{"formula": "amorphous Sr₀.₄₆Ti₀.₃₇Si₀.₁₇O₁.₅₄", "xc": "an ML model of a learned potential", "dens. [g/cm3]": 4.0}
{"formula": "amorphous Si₀.₄₈Sc₀.₃₉Y₀.₁₃O₁.₇₄", "xc": "an ML model of a learned potential", "dens. [g/cm3]": 3.2}
{"formula": "amorphous Ge₀.₁₇Si₀.₁₁As₀.₁₄Se₀.₅₈", "xc": "an ML model of a learned potential", "dens. [g/cm3]": 3.9}
{"formula": "a-Si-Mg-Ti-O (cation ratio Si:Mg:Ti = 87:8:5)", "xc": "an ML model of a learned potential", "dens. [g/cm3]": 2.2}
{"formula": "amorphous Si68La32 oxynitride with 17% N", "xc": "an ML model of a learned potential", "dens. [g/cm3]": 3.9}
{"formula": "amorphous Ga₀.₀₇Ge₀.₁₈Te₀.₇₅", "xc": "an ML model of a learned potential", "dens. [g/cm3]": 5.4}
{"formula": "amorphous tantalum aluminum oxynitride (Al/(Ta+Al) = 0.18, N/(N+O) = 0.12)", "xc": "an ML model of a learned potential", "dens. [g/cm3]": 6.1}
{"formula": "amorphous Sb₀.₂₂Te₀.₃₅Se₀.₄₃", "xc": "an ML model of a learned potential", "dens. [g/cm3]": 5.4}
{"formula": "amorphous silicon titanium oxynitride (Ti/(Si+Ti) = 0.06, N/(N+O) = 0.18)", "xc": "an ML model of a learned potential", "dens. [g/cm3]": 2.4}
{"formula": "amorphous Si₀.₅₆Ta₀.₄₄O₂.₂₂", "xc": "an ML model of a learned potential", "dens. [g/cm3]": 4.2}
{"formula": "amorphous Al53La23Si16Sc8 oxide", "xc": "an ML model of a learned potential", "dens. [g/cm3]": 3.8}
{"formula": "amorphous Si₀.₃₂Se₀.₅₄S₀.₁₄", "xc": "an ML model of a learned potential", "dens. [g/cm3]": 2.8}